Within ML-hybrid DFT (HSE06), BaMg4Mn3GeSe10 in Fdd2, No. 43 is found to have a predicted band gap of 2.0 eV.